Output of a DFT surrogate for known or invented materials (not calculations)

Calculations on triclinic MoSn15Ge8Si7As in P1, No. 1 with ML-r2SCAN+rVV10 yield a lateral contraction ratio ν of 0.284.

With ML-r2SCAN meta-GGA, we obtain for DyCuAu in I4mm a lateral contraction ratio ν of 0.348.

With ML-r2SCAN meta-GGA, we obtain for orthorhombic CaMg2Zn in Cmcm, No. 63 a lateral contraction ratio ν of 0.272.

Calculations on rhombohedral Cs2Pd2Au in R-3m, No. 166 with ML-r2SCAN meta-GGA yield a lateral contraction ratio ν of 0.333.

Calculations on orthorhombic VCrAuPt in Pmmm, No. 47 with ML-r2SCAN meta-GGA yield a lateral contraction ratio ν of 0.274.

With ML-r2SCAN meta-GGA, we obtain for Zn3WN4 in P-43m a lateral contraction ratio ν of 0.318.

Calculations on orthorhombic Sc3Mn2RuGe3 in Amm2, No. 38 with ML-r2SCAN meta-GGA yield a lateral contraction ratio ν of 0.238.

Calculations on triclinic Nd8Cr7RhO24 in P-1, No. 2 with ML-r2SCAN+U yield a lateral contraction ratio ν of 0.298.

With ML-r2SCAN meta-GGA, we obtain for MgHfAsSb in R3m a lateral contraction ratio ν of 0.278.

Calculations on rhombohedral Ba6CrPt2Rh in R3, No. 146 with ML-r2SCAN meta-GGA yield a lateral contraction ratio ν of 0.314.

With ML-r2SCAN+rVV10, we obtain for rhombohedral Mg(N3)2 (magnesium azide) in R3, No. 146 a lateral contraction ratio ν of 0.315.

Calculations on orthorhombic EuSn2 in Imma, No. 74 with ML-r2SCAN meta-GGA yield a lateral contraction ratio ν of 0.274.

With ML-r2SCAN meta-GGA, we obtain for hexagonal Zr3Pt4In4 in P6222, No. 180 a lateral contraction ratio ν of 0.327.

Calculations on Ag2NiF4 in Pbam with ML-r2SCAN+U yield a lateral contraction ratio ν of 0.383.

With ML-r2SCAN meta-GGA, we obtain for orthorhombic La2Ni2SiC in Immm, No. 71 a lateral contraction ratio ν of 0.362.

Calculations on BaTi4O8 in C2/m with ML-r2SCAN+U yield a lateral contraction ratio ν of 0.280.

With ML-r2SCAN meta-GGA, we obtain for hexagonal Y3Zr7TiFe27Ag in P-6m2, No. 187 a lateral contraction ratio ν of 0.278.

Calculations on Rh3Se2 in C2/c with ML-r2SCAN meta-GGA yield a lateral contraction ratio ν of 0.325.

Calculations on orthorhombic Ba4GaPd3 in Pmm2, No. 25 with ML-r2SCAN meta-GGA yield a lateral contraction ratio ν of 0.329.

Calculations on tetragonal Cu8Ge in I4/mmm, No. 139 with ML-r2SCAN meta-GGA yield a lateral contraction ratio ν of 0.357.

Calculations on orthorhombic C13H11FCuMg3 in Cmc21, No. 36 with ML-r2SCAN+rVV10 yield a lateral contraction ratio ν of 0.291.

Calculations on monoclinic CrP2 (chromium diphosphide) in C2/m, No. 12 with ML-r2SCAN meta-GGA yield a lateral contraction ratio ν of 0.177.

Calculations on triclinic Si12H10Dy2O16 in P-1, No. 2 with ML-r2SCAN+rVV10 yield a lateral contraction ratio ν of 0.268.

Calculations on monoclinic CaZn21Ag12Au in C2/m, No. 12 with ML-r2SCAN meta-GGA yield a lateral contraction ratio ν of 0.364.